Crystal; Theory; Remark; Barrier height ΦBn [eV]
film of V5Si3 on O-terminated diamond(001); ML-r2SCAN with HSE06 band edges; this method failed a lab check; 3.19
film of ZrGa2 on Si(111); ML-r2SCAN with HSE06 band edges; this method failed a lab check; 0.31
film of HfMo2 on 3C-SiC(110); ML-r2SCAN with HSE06 band edges; this method failed a lab check; 0.47
PdZn on AlGaN2(10-10); ML-r2SCAN with HSE06 band edges; this method failed a lab check; 2.21
film of Ta2Si on ZnTe(110); ML-r2SCAN with HSE06 band edges; this method failed a lab check; 0.97
film of VNi2Ga on GaN(10-10); ML-r2SCAN with HSE06 band edges; this method failed a lab check; 0.89
film of LaGa2 on AlGaN2(000-1); ML-r2SCAN with HSE06 band edges; this method failed a lab check; 2.10
film of TaPd3 on α-Ga2O3(0001); ML-r2SCAN with HSE06 band edges; this method failed a lab check; 0.85
film of HfNi2Si2 on diamond(110); ML-r2SCAN with HSE06 band edges; this method failed a lab check; 4.38
film of CuAl on GaP(001); ML-r2SCAN with HSE06 band edges; this method failed a lab check; 1.18
film of Sc2Sb on ZnO(000-1); ML-r2SCAN with HSE06 band edges; this method failed a lab check; -0.04
film of RuB2 on AlGaN2(000-1); ML-r2SCAN with HSE06 band edges; this method failed a lab check; 1.23